hexagonal intermetallic La2ZnIn3 [No. 194]
functional: ML-DFT (r2SCAN)
plasmonic quality −ε1/ε2 at 633 nm: 0.08

tetragonal intermetallic Pt9InBi2 [No. 123]
functional: ML-DFT (r2SCAN)
plasmonic quality −ε1/ε2 at 633 nm: 0.00

tetragonal intermetallic Ir2PtZn9 [No. 123]
functional: ML-DFT (r2SCAN)
plasmonic quality −ε1/ε2 at 633 nm: 0.83

Y3Lu2As4 [P-3m1]
functional: ML-DFT (r2SCAN)
plasmonic quality −ε1/ε2 at 633 nm: 0.01